Estimates, from a fitted model

For each compound: ML-estimated Debye temperature [K]; ML-estimated room-temperature thermal conductivity [W/(m K)]
SrAgAs3P2 is 243 1.3
Ta5SiP2 is 357 12
Ni10Cr10Fe40Mn40 is 423 13
Nb7Cd10IrAu6 is 236 17
Li0.88Nb3O0.82N3.18 is 464 18
YSi3Ni0.8Mg0.2 (space group Cmmm) is 505 15
Sr$_{2}$CuTe$_{0.18}$W$_{0.82}$O$_{6}$ (space group I4/m, No. 87) is 367 2.5
V$_{2.8}$Cr$_{2}$P$_{1.2}$H is 563 12
LaS13 is 196 1.2
Be13Sr is 941 42
Ag$_{2}$PdGd (space group Fm-3m, No. 225) is 193 28
B2W2Au is 377 28
Ni$_{2}$TiGe is 306 9
Al$_{12}$Ba$_{2}$O is 361 19
Gd3TiAs5 is 279 6.8
Ba$_{2}$ScB$_{2}$O is 278 2.3
Co$_{4.95}$Ir$_{0.05}$SiB$_{2}$ is 516 14
EuCr2Sb2 is 207 7.8
CeSi$_{6}$Ni$_{4}$ is 478 20
Mn0.068V2Ni0.782Se4 (space group C2/m) is 267 2.3
AgNbNd is 192 13
Fe2Ge is 362 9
CaPtAs$_{0.95}$P$_{0.05}$ is 254 12
InCo3C is 426 14